| Compound | Symmetry | System | Method | Electron work function [eV] |
|---|---|---|---|---|
| Sc6Cu3TeP2O4 | P23 | (111) surface | ML-r2SCAN | 3.53 |
| NaGdOs3Si3 (001) surface | No. 129 | - | ML-r2SCAN | 2.45 |
| TlFe2Se2 (001) surface | No. 139 | - | ML-r2SCAN | 3.01 |
| Ti4Zn2O3 (01-11) surface | No. 156 | - | ML-r2SCAN | 3.51 |
| TiFe2Al2 | Cmmm | (100) surface | ML-r2SCAN | 4.36 |
| Ca2Pt (20-21) surface | No. 191 | - | ML-r2SCAN | 2.81 |
| YPt3Ge (11-2) surface | No. 12 | - | ML-RPBE | 4.29 |
| ordered Ac2Si1.5Ge0.5Te0.25Se0.75 (001) surface | No. 121 | - | ML-r2SCAN | 3.43 |
| Ti2NiRh (201) surface | No. 123 | - | ML-r2SCAN | 3.96 |
| Ti6Cr5In2Co2S18 | P1 | (100) surface | ML-r2SCAN | 4.80 |
| SrGa (001) surface | No. 63 | - | ML-r2SCAN | 2.92 |
| Pd4Co3Al2 (211) surface | No. 139 | - | ML-r2SCAN | 4.53 |
| La2Pt6C (0001) surface | No. 166 | - | ML-r2SCAN | 3.69 |
| Mg2Pt3Sb (001) surface | No. 5 | - | ML-r2SCAN | 4.32 |
| Am2GeMoO8 (312) surface | No. 82 | - | ML-r2SCAN | 5.13 |
| Au3In | Pm-3m | (100) surface | ML-r2SCAN | 4.70 |
| W3Ni2 (001) surface | No. 139 | - | ML-r2SCAN | 4.87 |
| Be3Te9PPd10 (110) surface | No. 123 | - | ML-r2SCAN | 4.94 |
| IrOsRuO6 (20-1) surface | No. 12 | - | ML-r2SCAN | 5.53 |
| As4ZnGe11 (112) surface | No. 123 | - | ML-r2SCAN | 4.69 |
| Hf4Ni3 | R-3m | (0001) surface | ML-r2SCAN | 3.61 |
| NaSc2Te3 (0001) surface | No. 164 | - | ML-r2SCAN+rVV10 | 1.60 |
| TiZn2Ge2 (151) surface | No. 63 | - | ML-r2SCAN | 4.38 |
| Lu2Sc4SiS5 (10-1) surface | No. 12 | - | ML-r2SCAN | 2.87 |
| GaLu3N2 (10-12) surface | No. 194 | - | ML-r2SCAN | 3.11 |
| Ba3LaMg4 | P4/mmm | (100) surface | ML-PBEsol | 2.84 |
| SrMgPt2In (110) surface | No. 119 | - | ML-r2SCAN | 3.44 |
| Zr2PdMo3 (0001) surface | No. 166 | - | ML-r2SCAN | 3.30 |
| Ir2PtB2 (112) surface | No. 139 | - | ML-r2SCAN | 5.31 |
| LaPtCu4 (10-11) surface | No. 187 | - | ML-r2SCAN | 3.69 |
| AlNi6In3 | P21/m | (010) surface | ML-r2SCAN | 4.59 |
| InCu (211) surface | No. 62 | - | ML-r2SCAN | 4.22 |